Output of a DFT surrogate for materials that may not exist (not first-principles results).

Q: What does ML-HSE06 + SOC give for In0.25Al0.625Ga0.125Sb/In0.5625Al0.4375Sb on In0.125Al0.875Sb(001) (remark: this method failed a lab check)?
A: The valence band lineup (In<sub>0.25</sub>Al<sub>0.625</sub>Ga<sub>0.125</sub>Sb measured from In<sub>0.5625</sub>Al<sub>0.4375</sub>Sb) is -0.2 eV.

Q: What does ML-HSE06 + SOC give for the In<sub>0.125</sub>Ga<sub>0.875</sub>As<sub>0.25</sub>Sb<sub>0.75</sub>/Al<sub>0.1875</sub>Ga<sub>0.8125</sub>P<sub>0.0625</sub>Sb<sub>0.9375</sub> interface, strained to Al<sub>0.875</sub>Ga<sub>0.125</sub>Sb (001) (remark: this method failed a lab check)?
A: The valence band lineup (In<sub>0.125</sub>Ga<sub>0.875</sub>As<sub>0.25</sub>Sb<sub>0.75</sub> measured from Al<sub>0.1875</sub>Ga<sub>0.8125</sub>P<sub>0.0625</sub>Sb<sub>0.9375</sub>) is 0.1 eV.

Q: What does ML-HSE06 + SOC give for the ZnCdSe (Zn content 56.25%)/InAlP (In content 12.5%) interface, strained to GaAs (110) (remark: this method failed a lab check)?
A: The valence band lineup (Zn<sub>0.5625</sub>Cd<sub>0.4375</sub>Se measured from In<sub>0.125</sub>Al<sub>0.875</sub>P) is 0.0 eV.

Task: estimate the ML-HSE06 + SOC result for Hg0.5Mg0.5S0.8125Se0.1875/Zn0.25Cd0.1875Mg0.5625S0.375Se0.625 on ZnSe(001) (remark: this method failed a lab check).
Answer: valence band lineup (Hg<sub>0.5</sub>Mg<sub>0.5</sub>S<sub>0.8125</sub>Se<sub>0.1875</sub> measured from Zn<sub>0.25</sub>Cd<sub>0.1875</sub>Mg<sub>0.5625</sub>S<sub>0.375</sub>Se<sub>0.625</sub>) 0.1 eV

Q: What does ML-HSE06 + SOC give for the InAlAs (In content 75%)/In<sub>0.6875</sub>Al<sub>0.1875</sub>Ga<sub>0.125</sub>As interface, strained to InP (110) (remark: this method failed a lab check)?
A: The valence band lineup (In<sub>0.75</sub>Al<sub>0.25</sub>As measured from In<sub>0.6875</sub>Al<sub>0.1875</sub>Ga<sub>0.125</sub>As) is 0.0 eV.

Task: estimate the ML-HSE06 + SOC result for the Si/Al<sub>0.75</sub>Ga<sub>0.25</sub>As<sub>0.3125</sub>Sb<sub>0.6875</sub> interface, strained to Si<sub>0.75</sub>Ge<sub>0.25</sub> (001) (remark: this method failed a lab check).
Answer: valence band lineup (Si measured from Al<sub>0.75</sub>Ga<sub>0.25</sub>As<sub>0.3125</sub>Sb<sub>0.6875</sub>) -0.9 eV

Task: estimate the ML-HSE06 + SOC result for the InAs/InGaSb (In content 6.25%) interface, strained to Al<sub>0.3125</sub>Ga<sub>0.6875</sub>P (001) (remark: this method failed a lab check).
Answer: valence band lineup (InAs measured from In<sub>0.0625</sub>Ga<sub>0.9375</sub>Sb) -0.8 eV

Q: What does ML-HSE06 + SOC give for the Hg<sub>0.3125</sub>Mg<sub>0.6875</sub>Se<sub>0.9375</sub>Te<sub>0.0625</sub>/InAlSb (In content 25%) interface, strained to Hg<sub>0.1875</sub>Cd<sub>0.8125</sub>Se (110) (remark: this method failed a lab check)?
A: The valence band lineup (Hg<sub>0.3125</sub>Mg<sub>0.6875</sub>Se<sub>0.9375</sub>Te<sub>0.0625</sub> measured from In<sub>0.25</sub>Al<sub>0.75</sub>Sb) is -1.5 eV.

Task: estimate the ML-HSE06 + SOC result for In0.6875Al0.3125As0.75P0.25/AlSb on GaSb(001) (remark: this method failed a lab check).
Answer: valence band lineup (In<sub>0.6875</sub>Al<sub>0.3125</sub>As<sub>0.75</sub>P<sub>0.25</sub> measured from AlSb) -0.3 eV

Q: What does ML-HSE06 + SOC give for the GaAs/Zn<sub>0.6875</sub>Cd<sub>0.3125</sub>S<sub>0.4375</sub>Se<sub>0.5625</sub> interface, strained to GaAs (001) (remark: this method failed a lab check)?
A: The valence band lineup (GaAs measured from Zn<sub>0.6875</sub>Cd<sub>0.3125</sub>S<sub>0.4375</sub>Se<sub>0.5625</sub>) is 1.1 eV.

Task: estimate the ML-HSE06 + SOC result for the ZnTe/AlGaSb (Al content 93.75%) interface, strained to InAs (110) (remark: this method failed a lab check).
Answer: valence band lineup (ZnTe measured from Al<sub>0.9375</sub>Ga<sub>0.0625</sub>Sb) -0.5 eV

Q: What does ML-HSE06 + SOC give for the InAlN (In content 12.5%)/AlGaN (Al content 50%) interface, strained to InSb (10−10) (remark: this method failed a lab check)?
A: The valence band lineup (In<sub>0.125</sub>Al<sub>0.875</sub>N measured from Al<sub>0.5</sub>Ga<sub>0.5</sub>N) is -0.1 eV.

Task: estimate the ML-HSE06 + SOC result for the CdMgS (Cd content 6.25%)/AlPSb (Sb content 31.25%) interface, strained to Zn<sub>0.25</sub>Cd<sub>0.75</sub>S (001) (remark: this method failed a lab check).
Answer: valence band lineup (Cd<sub>0.0625</sub>Mg<sub>0.9375</sub>S measured from AlP<sub>0.6875</sub>Sb<sub>0.3125</sub>) -2.2 eV

Task: estimate the ML-HSE06 + SOC result for Si0.09375Ge0.90625/AlAs on InAs(001) (remark: this method failed a lab check).
Answer: valence band lineup (Si<sub>0.09375</sub>Ge<sub>0.90625</sub> measured from AlAs) 1.0 eV

Task: estimate the ML-HSE06 + SOC result for the GaAsP (P content 31.25%)/In<sub>0.375</sub>Al<sub>0.3125</sub>Ga<sub>0.3125</sub>As interface, strained to InP (001) (remark: this method failed a lab check).
Answer: valence band lineup (GaAs<sub>0.6875</sub>P<sub>0.3125</sub> measured from In<sub>0.375</sub>Al<sub>0.3125</sub>Ga<sub>0.3125</sub>As) 0.3 eV

Q: What does ML-HSE06 + SOC give for InP/AlAs on InP(110) (remark: this method failed a lab check)?
A: The valence band lineup (InP measured from AlAs) is -0.1 eV.

Q: What does ML-HSE06 + SOC give for In0.5625Al0.4375As0.625P0.375/Hg0.625Cd0.375S on GaSb(001) (remark: this method failed a lab check)?
A: The valence band lineup (In<sub>0.5625</sub>Al<sub>0.4375</sub>As<sub>0.625</sub>P<sub>0.375</sub> measured from Hg<sub>0.625</sub>Cd<sub>0.375</sub>S) is 0.4 eV.

Q: What does ML-HSE06 + SOC give for the GaAsSb (Sb content 25%)/AlGaAs (Al content 68.75%) interface, strained to In<sub>0.4375</sub>Al<sub>0.5625</sub>P (110) (remark: this method failed a lab check)?
A: The valence band lineup (GaAs<sub>0.75</sub>Sb<sub>0.25</sub> measured from Al<sub>0.6875</sub>Ga<sub>0.3125</sub>As) is 0.8 eV.

Q: What does ML-HSE06 + SOC give for the In<sub>0.5</sub>Ga<sub>0.5</sub>As<sub>0.9375</sub>Sb<sub>0.0625</sub>/AlGaSb (Al content 56.25%) interface, strained to InP (001) (remark: this method failed a lab check)?
A: The valence band lineup (In<sub>0.5</sub>Ga<sub>0.5</sub>As<sub>0.9375</sub>Sb<sub>0.0625</sub> measured from Al<sub>0.5625</sub>Ga<sub>0.4375</sub>Sb) is -0.5 eV.

Task: estimate the ML-HSE06 + SOC result for the AlGaAs (Al content 12.5%)/InAlP (In content 6.25%) interface, strained to In<sub>0.125</sub>Ga<sub>0.875</sub>P (001) (remark: this method failed a lab check).
Answer: valence band lineup (Al<sub>0.125</sub>Ga<sub>0.875</sub>As measured from In<sub>0.0625</sub>Al<sub>0.9375</sub>P) 1.1 eV

Task: estimate the ML-HSE06 + SOC result for the AlGaSb (Al content 81.25%)/In<sub>0.25</sub>Al<sub>0.75</sub>As<sub>0.625</sub>Sb<sub>0.375</sub> interface, strained to InAs<sub>0.9375</sub>Sb<sub>0.0625</sub> (001) (remark: this method failed a lab check).
Answer: valence band lineup (Al<sub>0.8125</sub>Ga<sub>0.1875</sub>Sb measured from In<sub>0.25</sub>Al<sub>0.75</sub>As<sub>0.625</sub>Sb<sub>0.375</sub>) 0.2 eV

Q: What does ML-HSE06 + SOC give for In0.8125Al0.1875As0.8125P0.1875/In0.375Ga0.625As0.9375P0.0625 on InP(110) (remark: this method failed a lab check)?
A: The valence band lineup (In<sub>0.8125</sub>Al<sub>0.1875</sub>As<sub>0.8125</sub>P<sub>0.1875</sub> measured from In<sub>0.375</sub>Ga<sub>0.625</sub>As<sub>0.9375</sub>P<sub>0.0625</sub>) is -0.1 eV.

Task: estimate the ML-HSE06 + SOC result for the SiGe (Ge content 75%)/AlP interface, strained to InP (001) (remark: this method failed a lab check).
Answer: valence band lineup (Si<sub>0.25</sub>Ge<sub>0.75</sub> measured from AlP) 1.2 eV

Q: What does ML-HSE06 + SOC give for CdSe/CdSe0.9375Te0.0625 on InAs(001) (remark: this method failed a lab check)?
A: The valence band lineup (CdSe measured from CdSe<sub>0.9375</sub>Te<sub>0.0625</sub>) is -0.1 eV.

Q: What does ML-HSE06 + SOC give for the AlP/AlAsP (P content 37.5%) interface, strained to AlP (110) (remark: this method failed a lab check)?
A: The valence band lineup (AlP measured from AlAs<sub>0.625</sub>P<sub>0.375</sub>) is -0.5 eV.

Q: What does ML-HSE06 + SOC give for the InAs/In<sub>0.5625</sub>Al<sub>0.3125</sub>Ga<sub>0.125</sub>As interface, strained to Si<sub>0.34375</sub>Ge<sub>0.65625</sub> (001) (remark: this method failed a lab check)?
A: The valence band lineup (InAs measured from In<sub>0.5625</sub>Al<sub>0.3125</sub>Ga<sub>0.125</sub>As) is 0.3 eV.

Q: What does ML-HSE06 + SOC give for the GaAsSb (Sb content 68.75%)/In<sub>0.1875</sub>Al<sub>0.6875</sub>Ga<sub>0.125</sub>As interface, strained to GaAs (001) (remark: this method failed a lab check)?
A: The valence band lineup (GaAs<sub>0.3125</sub>Sb<sub>0.6875</sub> measured from In<sub>0.1875</sub>Al<sub>0.6875</sub>Ga<sub>0.125</sub>As) is 1.2 eV.

Task: estimate the ML-HSE06 + SOC result for the HgCdSe (Hg content 12.5%)/ZnSeTe (Te content 62.5%) interface, strained to GaAs (110) (remark: this method failed a lab check).
Answer: valence band lineup (Hg<sub>0.125</sub>Cd<sub>0.875</sub>Se measured from ZnSe<sub>0.375</sub>Te<sub>0.625</sub>) -0.4 eV

Q: What does ML-HSE06 + SOC give for the GaAsP (P content 56.25%)/AlAs interface, strained to GaAs (110) (remark: this method failed a lab check)?
A: The valence band lineup (GaAs<sub>0.4375</sub>P<sub>0.5625</sub> measured from AlAs) is 0.4 eV.

Task: estimate the ML-HSE06 + SOC result for CdTe/Cd0.8125Mg0.1875Se0.25Te0.75 on CdTe(001) (remark: this method failed a lab check).
Answer: valence band lineup (CdTe measured from Cd<sub>0.8125</sub>Mg<sub>0.1875</sub>Se<sub>0.25</sub>Te<sub>0.75</sub>) 0.2 eV

Task: estimate the ML-HSE06 + SOC result for the InGaAs (In content 31.25%)/AlGaAs (Al content 25%) interface, strained to In<sub>0.25</sub>Al<sub>0.75</sub>As (001) (remark: this method failed a lab check).
Answer: valence band lineup (In<sub>0.3125</sub>Ga<sub>0.6875</sub>As measured from Al<sub>0.25</sub>Ga<sub>0.75</sub>As) 0.1 eV

Q: What does ML-HSE06 + SOC give for In0.1875Ga0.8125N/In0.3125Al0.6875N on GaN(0001) (remark: this method failed a lab check)?
A: The valence band lineup (In<sub>0.1875</sub>Ga<sub>0.8125</sub>N measured from In<sub>0.3125</sub>Al<sub>0.6875</sub>N) is 0.2 eV.